README: all listed values are machine-learned estimates of what the stated method would give and should not be cited as calculations or measurements. Some random noise has been added.

[surrogate r2SCAN] The work of adhesion (energy per area to part the interface into relaxed surfaces, leaving the impurity where the energy is lower) for a film of TiN (001) on Zr-terminated orthorhombic perovskite-type SrZrO3 (010) with 1/2 ML of B at the interface (remark: not checked against measurements) is 1.0 J/m².
If you need the bulk-to-interface segregation energy for one Sc atom in an interstitial position in the interfacial region of TiSi2/Ge (100) (remark: an idealized interface), surrogate r2SCAN gives -2.4 eV.
At the surrogate r2SCAN level, the relaxed work of separation (cost per unit area of detaching the film, with the impurity on the more favourable face) for a film of Cu (111) on MnP-type NiGe (111) with an amount of Zr equivalent to 0.40 ML at the interface (remark: not checked against measurements) is 2.5 J/m².
For a pair made of a H dopant on an O site and a N dopant on an O site in monoclinic hafnium oxide, we find the surrogate HSE06 Eb (positive = bound) for neutral defects to be 0.30 eV.
In this work, the incremental interstitial binding energy for interstitial N trapped by the Al2V complex in diamond cubic Si (Fd-3m) (remark: all defects neutral) at the surrogate HSE06 level is 4.6 eV.
This section concerns Bi on Ge's site next to interstitial Nb in zinc-blende SiGe (F-43m, an ordered alloy), whose complex binding energy (neutral pair from neutral constituents, positive = bound) in surrogate HSE06 is 0.5 eV.
What does surrogate HSE06 give for the pair binding energy (> 0 is attractive) for neutral defects of a vacancy of Ce next to Li on Ce's site in ceria (CeO2) (Fm-3m)? about -0.6 eV.
Modelling the vacancy-Cd pair (V_As–Cd_Al) in B3 aluminium arsenide with surrogate HSE06, one finds that the complex binding energy for neutral pair from neutral constituents (energy released on pairing) is 2.4 eV.
Modelling the Be-S pair (BeAl–SN) in AlN (aluminum nitride) with surrogate HSE06, one finds that the pairing energy for neutral pair from neutral constituents (positive if bound) is 5.5 eV.
In this work, the complex binding energy (neutral pair from neutral constituents, energy released on pairing) for P on the Ti site neighboring a N interstitial defect in rutile (titania) at the surrogate HSE06 level is about 2.82 eV.
For a substitutional Mg atom at the boundary between SiGe (100) and a film of NbIr (remark: an idealized interface), we find the surrogate r2SCAN bulk-to-interface segregation energy to be about -2.3 eV.
System: the MoSi2/Ge (110) interface with interstitial Ag (remark: an idealized interface); functional: surrogate r2SCAN; segregation energy: about -1.9 eV.
The binding energy E$_b$ (energy released on pairing) for neutral pair from neutral constituents for Re on Zn's site next to interstitial Ru in zinc-blende ZnS (F-43m), according to surrogate HSE06, is 2.09 eV.
Density functional theory with surrogate r2SCAN+rVV10 puts the relaxed separation work (lower of the values for leaving the impurity on the film or on the substrate) for the Ni (001)/lithium niobate-type LiTaO3 (11-20) stack with 11.1 atoms/nm² of S between the layers (remark: this method failed a lab check: a work of adhesion's change between two substrates) at about 0.4 J/m².
For the relaxed work of separation (impurity left on the energetically preferred surface) for an overlayer of Sb (0001) on ZrO2-terminated cubic perovskite-type BaZrO3 (001) with 4.9 atoms of Cr per square nanometre at the buried interface (remark: this method failed a lab check: a work of adhesion's change between two substrates), the surrogate r2SCAN+rVV10 value is 0.7 J/m².
